ML-r2SCAN+rVV10 predicts that Na<sub>3</sub>Ag<sub>6</sub>As<sub>2</sub>PS<sub>12</sub> (No. 129) (remark: without LO-TO splitting) has a highest Γ-point phonon frequency of 511 1/cm. ML-r2SCAN gives M′-SmTaO<sub>4</sub> (remark: without LO-TO splitting) a highest Γ-point phonon frequency of 812 1/cm. ML-r2SCAN+rVV10 predicts that TiIn<sub>6</sub>Sb<sub>2</sub>Te<sub>12</sub> (No. 126) (remark: without LO-TO splitting) has a highest Γ-point phonon frequency of 220 1/cm. ML-r2SCAN predicts that KLiCdO<sub>2</sub> (No. 12) (remark: without LO-TO splitting) has a highest Γ-point phonon frequency of 563 1/cm. ML-r2SCANh gives BaTi<sub>4</sub>IrOsO<sub>13</sub> (No. 13) (remark: without LO-TO splitting) a highest Γ-point phonon frequency of 827 1/cm. ML-r2SCAN predicts that Ca4ZrO6 (R-3c) (remark: without LO-TO splitting) has a highest Γ-point phonon frequency of 669 1/cm. ML-r2SCAN+rVV10 gives Ba<sub>5</sub>Sn<sub>3</sub> (No. 193) (remark: without LO-TO splitting) a highest Γ-point phonon frequency of 131 1/cm. ML-r2SCAN predicts that ZnBeS<sub>2</sub> (No. 26) (remark: without LO-TO splitting) has a highest Γ-point phonon frequency of 578 1/cm. ML-r2SCAN predicts that Rb<sub>3</sub>Nb<sub>3</sub>P<sub>10</sub>Pb<sub>2</sub>O<sub>36</sub> (No. 36) (remark: without LO-TO splitting) has a highest Γ-point phonon frequency of 1305 1/cm. ML-r2SCAN predicts that Ti<sub>3</sub>Mn<sub>7</sub>O<sub>20</sub> (No. 65) (remark: without LO-TO splitting) has a highest Γ-point phonon frequency of 792 1/cm. ML-r2SCAN+rVV10 gives SrMg<sub>2</sub>P<sub>2</sub> (No. 164) (remark: without LO-TO splitting) a highest Γ-point phonon frequency of 326 1/cm. ML-r2SCAN predicts that SrCu<sub>2</sub> (No. 74) (remark: without LO-TO splitting) has a highest Γ-point phonon frequency of 179 1/cm. ML-r2SCAN predicts that Al<sub>2</sub>Te<sub>3</sub> (No. 36) (remark: without LO-TO splitting) has a highest Γ-point phonon frequency of 366 1/cm. ML-r2SCAN+U gives tavorite LiFe(PO<sub>4</sub>)(OH) (remark: without LO-TO splitting) a highest Γ-point phonon frequency of 3521 1/cm. ML-r2SCAN gives Bi<sub>2</sub>SeS<sub>2</sub> (No. 62) (remark: without LO-TO splitting) a highest Γ-point phonon frequency of 274 1/cm. ML-r2SCAN predicts that CaGa<sub>2</sub>P<sub>2</sub> (No. 166) (remark: without LO-TO splitting) has a highest Γ-point phonon frequency of 334 1/cm. ML-r2SCAN predicts that LiErO2 (C2/c) (remark: without LO-TO splitting) has a highest Γ-point phonon frequency of 609 1/cm. ML-r2SCANh predicts that Te<sub>3</sub>Ru<sub>2</sub>O<sub>9</sub> (No. 2) (remark: without LO-TO splitting) has a highest Γ-point phonon frequency of 783 1/cm. ML-r2SCAN+U gives CaMn(PO<sub>4</sub>)<sub>2</sub> (No. 12) (remark: without LO-TO splitting) a highest Γ-point phonon frequency of 1187 1/cm. ML-r2SCAN gives TiSnO<sub>4</sub> (No. 35) (remark: without LO-TO splitting) a highest Γ-point phonon frequency of 792 1/cm. ML-r2SCAN predicts that Sr2ScInS5 (Cmc21) (remark: without LO-TO splitting) has a highest Γ-point phonon frequency of 378 1/cm. ML-r2SCAN gives BaZnSnSe<sub>4</sub> (No. 40) (remark: without LO-TO splitting) a highest Γ-point phonon frequency of 261 1/cm. ML-r2SCAN+U gives Ba<sub>3</sub>Co<sub>2</sub>VO<sub>9</sub> (No. 8) (remark: without LO-TO splitting) a highest Γ-point phonon frequency of 763 1/cm. ML-r2SCAN predicts that KAlS<sub>2</sub> (No. 194) (remark: without LO-TO splitting) has a highest Γ-point phonon frequency of 444 1/cm.